Estimates, from a fitted model

For each compound: ML-estimated high-frequency dielectric constant; ML-estimated thermal conductivity [W m⁻¹ K⁻¹]; ML-estimated highest optical phonon frequency [THz]; ML-estimated atomic volume [Å³]; ML-estimated characteristic Debye temperature [kelvins]
InAl2N3 = 4.74 20 23 11.89 641
K$_{2.25}$Tl$_{0.75}$Ta$_2$S$_{11}$ = 5.4 0.8 15 25.2 188
CsBaF$_3$ = 2.14 1.5 8.0 23.5 220
CoIn$_2$MnO$_6$ = 5.7 3.5 19 10.74 425
BNbS$_4$ = 7.4 4.7 23 19.66 316
GaFe$_2$N$_3$ = 10.0 27 21 11.10 504
Fe$_{0.45}$Cu$_{0.55}$Cr$_2$S$_4$ = 11.4 2.8 12 17.30 377
CaHg2Sb2 = 16.6 1.1 4.7 27.8 158
DyI$_2$ (#194) = 5.8 2.2 5.0 36.0 133
V2Co2S0.5O6.5 = 5.1 2.9 26 11.56 478
Zn2Ge = 17.8 21 5.6 17.98 321
RbCl$_{0.5}$Br$_{0.5}$ = 2.27 2.1 3.6 38.1 150
Sr$_2$TlBr$_7$ = 3.52 0.43 5.3 34.3 135
Ca$_{3.76}$Ce$_{0.24}$Bi$_3$ = 12.6 0.8 5.9 31.9 184
AlCl3O12 = 2.50 2.7 38 13.34 328
YbErO3 = 3.75 3.7 19 13.48 399